{"formula": "TiRu2", "sg": "Fddd, No. 70", "case": "Ru and Ti on each other's sites, charge: 0", "xc": "ML-DFT (r2SCAN)", "antisite pair formation energy (nearby sites) [eV]": 0.54}
{"formula": "Be3Zr/a-HfO2", "xc": "ML-DFT (r2SCAN)", "remark": "a learned potential made the glass", "work of adhesion W_ad for rigid separation [J m-2]": 3.42}
{"formula": "NaGdCu2P2", "sg": "P-3m1, No. 164", "xc": "ML-DFT (r2SCAN)", "ΔH_f [eV atom⁻¹]": -0.85}
{"formula": "Ni2In2Ga", "sg": "Immm", "xc": "ML-DFT (r2SCAN)", "estimated band-gap energy [eV]": 0.00}
{"formula": "BeGeSb2", "sg": "C2/c, No. 15", "xc": "ML-r²SCAN+D4", "K_0 [GPa]": 54}
{"formula": "Ir(111)/ML ZrS2 contact", "xc": "ML-r²SCAN+rVV10 with HSE06 band edges", "remark": "this method failed a lab check", "n-type SBH [eV]": 0.67}
{"formula": "interface of GaSb0.5As0.5 with GaSb0.1875As0.8125, pseudomorphic on GaAs(110)", "xc": "ML-HSE06 + spin-orbit coupling", "remark": "this method failed a lab check", "valence band step from GaAs0.8125Sb0.1875 to GaAs0.5Sb0.5 [eV]": 0.34}
{"formula": "Sr3PtPd2Mg3", "sg": "P-62m, No. 189", "xc": "ML-DFT (r2SCAN)", "ΔH_f [eV atom⁻¹]": -0.61}
{"formula": "amorphous Al19Si10Te71", "xc": "ML-r²SCAN+rVV10", "remark": "a learned potential made the glass", "energy of formation [eV atom⁻¹]": -0.14}
{"formula": "ScPt2Sn", "sg": "Fm-3m", "xc": "ML-DFT (r2SCAN)", "resistivity ρ at 300 K [μΩ·cm]": 49}
{"formula": "Ba3AgAu", "sg": "Pnma, No. 62", "xc": "ML-r²SCAN+rVV10", "elastic shear modulus [GPa]": 8.1}
{"formula": "K2Ta4O11 (10-11)", "sg": "R-3c, No. 167", "xc": "ML-r²SCAN+rVV10", "surface energy σ [J m-2]": 1.24}
{"formula": "interface of BiInO3 with AgTaO3, pseudomorphic on K0.5Ag0.5Nb0.75Sb0.25O3(001)", "xc": "an ML model of a dielectric-dependent hybrid + spin-orbit coupling", "remark": "this method failed a lab check", "conduction band step from BiInO3 to AgTaO3 [eV]": -0.46}
{"formula": "amorphous W50Pb50 oxide", "xc": "ML-DFT (r2SCAN)", "remark": "a learned potential made the glass", "dielectric constant κ (static)": 18.1}
{"formula": "AgScSe2 (111)", "sg": "Fd-3m, No. 227", "case": "from the bulk band edges", "xc": "ML-r²SCAN+rVV10", "ionization potential (IP) [eV]": 4.91}
{"formula": "FeTaO4", "sg": "I41md", "case": "(110) surface", "xc": "ML-r²SCAN+rVV10", "surface energy σ [J m-2]": 1.23}
{"formula": "Li2BeCl4", "sg": "Fd-3m", "xc": "ML-r²SCAN+rVV10", "remark": "without LO-TO splitting", "ω_max(Γ) [cm-1]": 562}
{"formula": "Pbcn Mo2C(010) on F-43m BN(100)", "xc": "ML-r²SCAN+rVV10 with HSE06 band edges", "remark": "this method failed a lab check", "n-type SBH [eV]": 3.23}
{"formula": "B24Co13Ni12Te51 glass", "xc": "ML-DFT (r2SCAN)", "remark": "a learned potential made the glass; the modulus is about 15% above a fully relaxed glass's", "Young's modulus [GPa]": 35.8}
{"formula": "Ni(111) on Ta2O5(110) (B-type pentoxide structure)", "xc": "ML-r²SCAN+rVV10 with HSE06 band edges", "n-type SBH [eV]": 1.87}
{"formula": "AlP(001)/ScCu interface", "xc": "ML-r²SCAN with HSE06 band edges", "remark": "this method failed a lab check", "n-type SBH [eV]": 0.26}
{"formula": "Pb2HgO2Br2", "sg": "C2/m, No. 12", "xc": "ML-r²SCAN and r²SCAN+rVV10", "clamped-ion dielectric permittivity ε(∞)": 5.39}
{"formula": "Sr2PtGa2", "sg": "P4/mbm, No. 127", "xc": "ML-DFT (r2SCAN)", "plasma energy [eV]": 3.55}
{"formula": "amorphous SiO2/HfO2 with an oxide layer of 75% Nd and 25% Sn", "xc": "ML-DFT (r2SCAN)", "remark": "a learned potential made the glass; this method failed a lab check; the HfO2 is largely crystalline", "ΔV_th [V]": -0.462}